Estimated by a model fitted to DFT

wurtzite GaN (P63mc), interstitial N next to interstitial vanadium (V, which isn't a vacancy) by ML-DFT-HSE06 → binding energy E$_{b}$ (E$_{F}$ = E$_{v}$ + E$_{g}$/2, energy released on pairing) 1.83 eV
baddeleyite-type HfO2, P_O substitution next to Sr on the Hf site by estimated HSE06 → neutral complex dissociation energy 4.2 eV
4H-SiC, substitutional Zn on the C site next to Ge occupying one Si site by ML-predicted HSE06 → binding energy in the neutral charge state 0.19 eV
silicon, Cl on Si's site next to Pt on Si's site by ML-estimated HSE06 → binding energy (positive if they attract) (Cl_Si(+1) + Pt_Si(0) → Cl_Si–Pt_Si(+1)) 1.96 eV
wurtzite AlN (P63mc), one B atom in place of a host Al atom directly beside substitutional As on the N site by surrogate HSE06 → stabilization energy of the pair in As_N(+1) + B_Al(0) → As_N–B_Al(+1) 1.4 eV
theta-Al2O3, Ti_Al substitutional defect paired with one Mg atom in place of a host Al atom at nearest-neighbour distance by ML-estimated HSE06 → energy released by the reaction Mg_Al(-1) + Ti_Al(0) → Mg_Al–Ti_Al(-1) 0.1 eV
beta-Ga2O3 (C2/m), vacancy of O next to interstitial vanadium (V, which isn't a vacancy) by ML-HSE06 → pair binding energy (positive means attraction) for neutral defects 0.69 eV
HfZrO4 (Pc), Ti substituting for Zr adjacent to Zn on the Zr sublattice, an ordered alloy by ML-HSE06 → binding energy (positive if they attract) (Ti_Zr(+1) + Zn_Zr(+1) → Ti_Zr–Zn_Zr(+2)) 0.32 eV